Rough figures, taken from calculations and perturbed at random.

When a Σ19(116) grain boundary in Mo with O in hole 3 and S for its roomy atom and O for its tight atom is treated with approximate r2SCAN (VASP, on a learned potential's structure, cutoff ev: 450, mesh ang: 32, semicore: True), the segregation energy per defect is -2.3 eV.
The approximate r2SCAN (Ansatz, on a learned potential's structure, mesh ang: 24) data give the segregation energy per defect for a 3-fold supercell of the tungsten Σ3(112) grain boundary with fluorine and silicon at interstitial positions 1 and 3, respectively, and sulfur replacing the compressed host atom as about 0.08 eV.
For the segregation energy per defect of a Σ7(123) grain boundary in Mo, second form, with C in hole 1 and C for its tight atom, approximate r2SCAN (VASP, on a learned potential's structure, coarse mesh) yields about -1.60 eV.
The approximate r2SCAN result for the segregation energy per defect of the Ru (10-13) GB with S at both interstitial site 1 and the large-volume substitutional site is -1.78 eV.
Within the approximate HSE06 (Ansatz, on a learned potential's structure, coarse mesh) approximation, the segregation energy per defect for a (11-21) grain boundary in Ru with S in hole 1 and S in hole 2 and S for its roomy atom and S for its tight atom takes the value -2.26 eV.
Entry for a Σ5(210) grain boundary in copper with one oxygen atom in interstitial position 1, another replacing the host atom at the large-volume site, and the host atom at the small-volume site removed: approximate r2SCAN segregation energy per defect = -1.01 eV.
The value we adopt for the approximate r2SCAN (Ansatz, relaxing) segregation energy per defect of the Ru grain boundary on (11-22) with interstitial hole 1 occupied by C is -0.9 eV.
Result for a Σ = 9 (221) CSL boundary in copper containing C interstitials at sites 1 and 3, O in place of the loosely packed host atom and S in place of the tightly packed one, approximate r2SCAN (Ansatz, on a learned potential's structure, cutoff ev: 700, mesh ang: 32) level, segregation energy per defect: about -0.77 eV.
For the segregation energy per defect of a Σ17(410) grain boundary in W with F in hole 2 and S in hole 3 and O for its roomy atom, approximate r2SCAN yields about -3.3 eV.
At the approximate r2SCAN level, the segregation energy per defect for a (10-13) grain boundary in Ru with S in hole 1 and S for its roomy atom is about -1.3 eV.
